# ML estimates for real and hypothetical materials (not calculations)

compound & symmetry & functional & enthalpy of formation [eV/atom] \\
\hline
AlBaP$_3$Sr$_2$ & Cmce, No. 64 & ML-r2SCAN+rVV10 & -1.3 \\
CuHf$_5$Hg$_6$Na$_2$Pb$_3$ & Cmm2, No. 35 & ML-r2SCAN+rVV10 & -0.2 \\
B$_3$Ni & R$\bar{3}$m, No. 166 & ML-DFT (r2SCAN) & 0.0 \\
Ag$_4$P$_2$S$_8$Zn & P$\bar{1}$, No. 2 & ML-r2SCAN+rVV10 & -0.3 \\